Estimates, from a fitted model

compound | ML-estimated volume per atom [Å³]
Cu6TaSr4O23N9, 13.62
AsIBr2F6, 20.6
barium sodium sulfide (BaNa4S3), 25.2
CaAu (P21/m), 25.2
Ce4NaH4BrN2O3, 14.76
strontium iron platinum oxide (SrFe2PtO5), 12.06
GaP3N3Br3F6, 19.83
cerium nickel germanide (Ce3Ni4Ge4), 18.37
barium lead molybdenum oxide (Ba0.63Pb0.37MoO4), 15.79
zirconium titanium sulfide (Zr0.8Ti0.2S2.92), 20.2
scandium tin nickel germanide (Sc4SnNi2Ge4), 17.43
gadolinium bismuth telluride (Gd1.7Bi0.3Te3), 30.8
Ge3SnSi2O9N2, 13.58
potassium silver selenide (KAg7Se4), 22.5
La3W(BrO2)3, 17.25
KTb2MnI6Cl3, 36.5
Co3EuAsO7, 12.42
zinc mercury sulfide (Zn2HgS3), 21.3
Sm2Ni2Sn intermetallic, 20.8
lithium molybdenum nitride (LiMo2N3), 9.56
Tl2Si3Se4S6, 25.4
EuIn4Pt, 23.8
Ca2PbAg2 intermetallic, 25.7
AgBa2TeO6 (P-1), 14.74